{"compound": "Ag2Mg2O6Te(100) surface", "space_group": "C2/m, no. 12", "system": "from the bulk band edges", "method": "ML-DFT (r2SCAN)", "ionization energy [eV]": 4.69}
{"compound": "LaAc3Se6", "space_group": "P21/m", "system": "Se migration by the interstitial mechanism, path: the easiest", "method": "ML-r²SCAN+rVV10 on a learned potential's paths", "migration energy ΔEm [eV]": 0.50}
{"compound": "manganese palladium fluoride MnPd2F6", "space_group": "C2/m, no. 12", "method": "ML-r²SCAN+U", "remark": "without LO-TO splitting", "maximum zone-center phonon frequency (no LO-TO splitting) [cm^-1]": 502}
{"compound": "silver cadmium oxide Ag4CdO5", "space_group": "C2221, no. 20", "system": "neutral O-site vacancy (VO), O-rich conditions", "method": "ML-DFT (r2SCAN)", "formation energy [eV]": 0.83}
{"compound": "CuMgO6Si2", "space_group": "C2/c, no. 15", "system": "300 K", "method": "ML-DFT (r2SCAN)", "monoisotopic lattice thermal conductivity [W/mK]": 7.7}
{"compound": "amorphous Si0.51Sr0.3Zr0.19OxNy (N/(N+O) = 0.06)", "method": "ML-DFT (r2SCAN)", "remark": "a learned potential made the glass", "total dielectric constant (electronic + ionic)": 10.0}
{"compound": "face-centered cubic Pt(100)/TaSi2(10-10) [P6222]", "method": "ML-r²SCAN+rVV10 with HSE06 band edges", "remark": "this method failed a lab check", "electron barrier height [eV]": 1.10}
{"compound": "SiN2", "space_group": "P1", "method": "ML-r²SCANh", "static dielectric constant κ": 7.7}
{"compound": "ordered Bi2Te0.5Se2.5", "space_group": "C2/m, no. 12", "method": "ML-DFT (r2SCAN)", "high-frequency dielectric constant": 21.0}
{"compound": "indium niobate", "space_group": "P2/c, no. 13", "system": "Sn interstitial (Sn_i)", "method": "an ML model of the study of a defect (r²SCAN, against HSE06's band edges, with one trapped carrier's self-interaction removed)", "remark": "further charges may be stable", "ΔEf of the defect at midgap under optimal growth conditions for its formation [eV]": 0.92}
{"compound": "C16H11ClN2OS2(010) surface", "space_group": "P-1, no. 2", "system": "from the bulk band edges", "method": "ML-hybrid DFT (HSE06)", "ionization energy [eV]": 5.65}
{"compound": "AsBiNiO5", "space_group": "P-1, no. 2", "method": "ML-hybrid DFT (HSE06)", "predicted Eg [eV]": 4.46}
{"compound": "InP/In0.8125Al0.1875As on GaSb(110)", "method": "ML-HSE06+SOC", "remark": "this method failed a lab check", "conduction band discontinuity ΔEc (positive if higher in In0.8125Al0.1875As) [eV]": -0.09}
{"compound": "barium palladium tin arsenide Ba2Pd4SnAs3", "space_group": "P-4m2, no. 115", "method": "ML-DFT (r2SCAN)", "incompressibility [GPa]": 85}
{"compound": "praseodymium magnesium nickel oxide Pr2MgNiO6", "space_group": "P21/c, no. 14", "system": "neutral O-site vacancy (VO), O-rich conditions", "method": "ML-DFT (r2SCAN)", "formation energy [eV]": 2.80}
{"compound": "amorphous Al66H20Si14 (density 1.685 g/cm³)", "method": "ML-r²SCAN+rVV10", "remark": "a learned potential made the glass", "Young's modulus (Y) [GPa]": 59}